# Learned estimates of DFT results

ML-r2SCAN+rVV10 predicts that Pt(001)/B-ended MoB2(0001) (rhombohedral MoB2 type) (remark: this method failed a lab check) has a work of separation of 4.3 J/m².
ML-r2SCAN+rVV10 gives Sn(100)/TiSi2(111) (C49 structure) (remark: this method failed a lab check) a work of separation of 1.2 J/m².
ML-r2SCAN+rVV10 gives Ir(111)/TaC(001) (rock salt type) (remark: this method failed a lab check) a work of separation of 3.8 J/m².
ML-r2SCAN+rVV10 predicts that W(110)/V2C(111) (ζ-Fe2N type) (remark: this method failed a lab check) has a work of separation of 4.7 J/m².
ML-r2SCAN+rVV10 gives Cr(110)/MoSi2(101) (molybdenum disilicide type) (remark: this method failed a lab check) a work of separation of 4.2 J/m².
ML-r2SCAN+rVV10 predicts that K(110)/YAlO3(001) (orthorhombic perovskite type) (remark: this method failed a lab check) has a work of separation of 0.6 J/m².
ML-r2SCAN+rVV10 predicts that La(111)/V-ended V3Si(001) (A15 type) (remark: this method failed a lab check) has a work of separation of 2.9 J/m².
ML-r2SCAN+rVV10 gives Pb(111)/ZnF2(100) (rutile type) (remark: this method failed a lab check) a work of separation of 0.3 J/m².
ML-r2SCAN+rVV10 predicts that Os(0001)/SrF2(110) (fluorite type) (remark: this method failed a lab check) has a work of separation of 0.5 J/m².
ML-r2SCAN+rVV10 gives Re(0001)/Al-ended AlB2(10−14) (aluminium diboride type) (remark: this method failed a lab check) a work of separation of 3.8 J/m².
ML-r2SCAN+rVV10 predicts that Pt(001) on Ta-ended TaN(10−12) (tungsten carbide structure) (remark: this method failed a lab check) has a work of separation of 5.5 J/m².
ML-r2SCAN+rVV10 gives Co(0001)/ZrC(110) (rock salt type) (remark: this method failed a lab check) a work of separation of 4.1 J/m².
ML-r2SCAN+rVV10 predicts that Ir(111)/Hf-ended HfB2(0001) (aluminium diboride type) (remark: this method failed a lab check) has a work of separation of 6.3 J/m².
ML-r2SCAN+rVV10 predicts that AgMg(110)/V-ended V3Si(001) (A15 type) (remark: this method failed a lab check) has a work of separation of 2.5 J/m².
ML-r2SCAN+rVV10 gives Mo(110) on IrO2(100) (rutile structure) (remark: this method failed a lab check) a work of separation of 4.8 J/m².
ML-r2SCAN+rVV10 gives Ir(001)/CaF2(111) (fluorite type) (remark: this method failed a lab check) a work of separation of 0.5 J/m².
ML-r2SCAN+rVV10 predicts that Cu(001) on Ca-ended CaTiO3(010) (orthorhombic perovskite structure) (remark: this method failed a lab check) has a work of separation of 1.0 J/m².
ML-r2SCAN+rVV10 gives Sb(0001)/W2C(111) (ζ-Fe2N type) (remark: this method failed a lab check) a work of separation of 1.9 J/m².
ML-r2SCAN+rVV10 predicts that TiN(001)/YB6(111) (calcium hexaboride type) (remark: this method failed a lab check) has a work of separation of 1.3 J/m².
ML-r2SCAN+rVV10 predicts that NiAl(110)/TaSi2(0001) (C40 type) (remark: this method failed a lab check) has a work of separation of 3.7 J/m².
ML-r2SCAN+rVV10 predicts that Re(0001) on NaCl(001) (rock salt structure) (remark: this method failed a lab check) has a work of separation of 0.4 J/m².
ML-r2SCAN+rVV10 predicts that AgMg(110)/LiTaO3(10−10) (lithium niobate type) (remark: this method failed a lab check) has a work of separation of 1.0 J/m².
ML-r2SCAN+rVV10 gives CoAl(110)/Y2SiO5(001) (X2 oxyorthosilicate type) (remark: this method failed a lab check) a work of separation of 1.1 J/m².
ML-r2SCAN+rVV10 gives Ba(110)/CaTiO3(001) (orthorhombic perovskite type) (remark: this method failed a lab check) a work of separation of 1.4 J/m².
ML-r2SCAN+rVV10 predicts that TiN(001)/Nb2O5(100) (B-type pentoxide type) (remark: this method failed a lab check) has a work of separation of 1.4 J/m².
ML-r2SCAN+rVV10 gives Al(001)/Ta-ended Ta2N(0001) (ε-Fe2N type) (remark: this method failed a lab check) a work of separation of 4.4 J/m².
ML-r2SCAN+rVV10 predicts that Cu3Au(111)/LaScO3(001) (orthorhombic perovskite type) (remark: this method failed a lab check) has a work of separation of 1.1 J/m².
ML-r2SCAN+rVV10 predicts that RuAl(110)/Ni2B(112) (CuAl2 type) (remark: this method failed a lab check) has a work of separation of 4.3 J/m².
ML-r2SCAN+rVV10 predicts that K(110)/Ru-ended RuSi(111) (caesium chloride type) (remark: this method failed a lab check) has a work of separation of 1.3 J/m².
ML-r2SCAN+rVV10 predicts that Mg(0001)/ZrSiO4(101) (zircon type) (remark: this method failed a lab check) has a work of separation of 1.1 J/m².
ML-r2SCAN+rVV10 predicts that Al(111)/CaWO4(001) (scheelite type) (remark: this method failed a lab check) has a work of separation of 0.6 J/m².
ML-r2SCAN+rVV10 predicts that Pb(001)/O-ended PtCoO2(0001) (delafossite type) (remark: this method failed a lab check) has a work of separation of 2.2 J/m².